Neural-network predictions for real and hypothetical materials (not first-principles results)

1. CoAuF6 in R-3, rhombohedral, (0001) facet, from the bulk band edges: ML-r2SCAN+U E_vac − E_VBM 9.78 eV
2. boron selenide in P2_1/c, monoclinic, (100) facet, from the bulk band edges: ML-DFT-HSE06 E_vac − E_VBM 6.15 eV